Predictions of a model fitted to DFT for known or invented materials (not calculations):

crystal; space group; theory; cohesive energy [eV/atom]
La₂In₃Ge; P3m1; ML-r²SCAN; 3.86
Zr₃Pt₄Zn₂; C2/m; ML-r²SCAN; 5.68
TaInCoSi3TcPt2; F-43m; ML-r²SCAN; 5.63
Zr₁₅GaAs₆₄; P2; ML-r²SCAN; 3.89
Mg₅FePb; P4̄2₁m; ML-r²SCAN; 2.21
Hf₇Al₂C₅; R3̄m; ML-r²SCAN; 7.39
Y₃In; Pm3̄m; ML-r²SCAN; 4.05
Ba2V2Sn; Immm; ML-r²SCAN; 3.41
Zr2In2Ni2SeS5; P-1; ML-r2SCAN+rVV10; 4.84
Ca₃YGa₄; P4/mmm; ML-r²SCAN; 3.22
Cs₄V₂O₇; C2/m; ML-r²SCAN; 4.90
Pd₃Li₁₀; Cm; ML-r²SCAN; 2.46
Ca₃Ga₁₂CuNi₃₁; I4mm; ML-r²SCAN; 4.30
La₂Ti₁₁O₁₆; R3̄; ML-r²SCAN; 6.70
Gd₄CuCr₆O₂₄; P1; ML-r²SCAN; 5.52
Rb₄TiO₄; P1̄; ML-r²SCAN; 4.30
ScAl₃C₃; P6₃mc; ML-r²SCAN; 5.87
Rb2SiTe3O12; R-3m; ML-r²SCAN; 4.20
Ag₅La₃As₂; Imma; ML-r²SCAN; 3.84
As4Te5; I4/mmm; ML-r2SCAN+rVV10; 2.58
TiFeRhSi; Fm3̄m; ML-r²SCAN; 5.56
Ti₆Cr₄IrN₆; Ibam; ML-r²SCAN; 5.92
Zr2Fe9Re; Pmm2; ML-r²SCAN; 5.12
Ba₅Cu₂; C2/c; ML-r²SCAN; 2.51
CaLa₄S₅; C2/m; ML-r2SCAN+rVV10; 5.89
Ca₈Hf₃GeO₁₆; P2₁/m; ML-r²SCAN; 6.36
LiMgInSe3; C2221; ML-r2SCAN+rVV10; 3.54
Zr4GeGa; P4/mcc; ML-r²SCAN; 5.58
C₁₄H₆BrBi₇O₃; P1; ML-r2SCAN+rVV10; 5.05
Ca₃PaCuAs₃S₇; Cc; ML-r²SCAN; 4.44
WTeO₆; Imma; ML-r²SCAN; 4.99
Ga₃Se₄F; C2/c; ML-r²SCAN; 3.46